Approximate values from a learned model for possibly hypothetical materials (not calculations):

AgBa2SbSe5 (Cmc21)
functional: ML-r2SCAN+rVV10
volume: 28.8 Å³/atom

Ca2LiZn (Fm-3m)
functional: ML-r2SCAN meta-GGA
volume: 26.5 Å³/atom

dicobalt arsenide (Fm-3m)
functional: ML-DFT (PBEsol)
volume: 12.1 Å³/atom

Ca2PtSi3 (Imm2)
functional: ML-r2SCAN meta-GGA
volume: 20.6 Å³/atom

CuGa2HfO6 (C2/c)
functional: ML-HSE06 hybrid DFT
volume: 11.9 Å³/atom

Ba13Cl2H11NO4 (P-1)
functional: ML-r2SCAN+rVV10
volume: 22.8 Å³/atom

Cs2Sc2Se (P4/mmm)
functional: ML-r2SCAN meta-GGA
volume: 42.7 Å³/atom

LaPtSrZn (R3m)
functional: ML-rev-vdW-DF2
volume: 30.5 Å³/atom